Approximate values from a learned model

According to ML-r²SCAN with HSE06 band edges, a Mg-for-Cd substitution in Al2CdSiO2S2 in Fmm2 (remark: further charges may be stable) has a transition level above valence band (+1/0) of 0.3 eV.
At the ML-DFT (r2SCAN) level, AgAl3As2Se2 in Fmm2 shows a shear modulus of 29 GPa.
According to ML-DFT (r2SCAN), AlIrO4 in P2_1/c has a predicted band gap of 0.1 eV.
According to ML-DFT (r2SCAN), LuCuGa in Imm2 has a formation energy of -0.6 eV/atom.
According to ML-r²SCAN+rVV10 with HSE06 band edges, monolayer TiS3 on TaSe2 (remark: this method failed a lab check) has an electron barrier of 0.8 eV.
According to ML-r²SCAN+rVV10 with HSE06 band edges, the orthorhombic SrH2 (011)/monoclinic Ta2O5 (110) interface, coincidence cell 2 has a valence offset (film less substrate) of 1.5 eV.
According to ML-DFT (r2SCAN), Sc6Ir3Pt2Rh3 in P4/mmm has a bulk modulus of 177 GPa.
At the ML-r²SCAN with HSE06 band edges level, NiAl on 6H-SiC(000-1) (remark: this method failed a lab check) shows an electron barrier of 1.3 eV.